Machine-learning estimates, not calculations

monoclinic ZrO2, Cl_i interstitial paired with a Co_i interstitial | ML-HSE06 | binding energy of the neutral pair 1.01 eV
zinc-blende InP, complex of a Be atom occupying an In site and substitutional Cl on the P sublattice | ML-predicted HSE06 (remark: shallow levels aren't counted) | E(+1/0) − E_VBM 1.35 eV
wurtzite GaN, substitutional Fe on the Ga site and the Ga_i defect side by side | ML-estimated HSE06 (remark: shallow levels aren't counted) | energy of the +2/0 transition above the valence band top 2.62 eV
rutile GeO2 (P42/mnm), substitutional aluminum on the germanium sublattice paired with a phosphorus atom occupying an oxygen site | ML-HSE06 (remark: shallow levels aren't counted) | transition level above valence band (+2/0) 1.83 eV
HfSiO4 (I41/amd), tungsten substituting for hafnium next to a beryllium interstitial | surrogate HSE06 | binding energy with pair and constituents neutral 1.45 eV
3C-SiC (F-43m), complex of chlorine substituting for carbon and palladium replacing a silicon atom | estimated HSE06 | binding energy with the Fermi level at the valence band's top 1.22 eV
diamond cubic Si (Fd-3m), 1NN complex of one Ba atom in place of a host Si atom with substitutional F on the Si site | estimated HSE06 | Fermi-level-dependent binding energy at mid-gap 3.68 eV
h-BN (P63/mmc), complex of Re substituting for B and Si replacing a B atom | ML-predicted HSE06 | binding energy of the complex formed via Re_B(-1) + Si_B(-1) → Re_B–Si_B(-2) 0.84 eV
CdTe (F-43m), W(i), q = +2, zinc-blende | estimated r2SCAN | migration energy 0.79 eV
monoclinic Ga2O3, complex of cadmium at a gallium site and a lanthanum atom occupying a gallium site | surrogate HSE06 | equilibrium binding energy at mid-gap 0.06 eV
rock-salt MgO, C on Mg's site next to Sc on Mg's site | ML-estimated HSE06 | binding energy with pair and constituents neutral 1.83 eV
cubic In2O3, substitutional Te on the O site directly beside K occupying one In site | ML-HSE06 | E_B (neutral) 3.18 eV